{"formula": "BaPd₂InGa", "sg": "P4/nmm", "xc": "ML-r2SCAN", "ħω_p [eV]": 4.4}
{"formula": "Zn₈P₈Ir₂₁Rh₃", "sg": "P6/m", "xc": "ML-r2SCAN", "r2SCAN plasma frequency [eV]": 2.5}
{"formula": "AuPt₂Se₄", "sg": "P4₂mc", "xc": "ML-r2SCAN", "ħω_p [eV]": 2.6}
{"formula": "CeNiSn", "sg": "I23", "xc": "ML-r2SCAN", "ħω_p [eV]": 1.1}
{"formula": "Bi₆RuO₁₂", "sg": "R3̄", "xc": "ML-r2SCAN", "ħω_p [eV]": 1.2}
{"formula": "HfTaW4C6", "sg": "I-4m2", "xc": "ML-r2SCAN", "ħω_p [eV]": 4.2}
{"formula": "HfZrInPt₂", "sg": "P4/mbm", "xc": "ML-r2SCAN", "ħω_p [eV]": 3.6}
{"formula": "Ta₃Ti₄Ir₆Ru₇", "sg": "P2/m", "xc": "ML-r2SCAN, from the Fermi surface", "average plasma frequency [eV]": 3.6}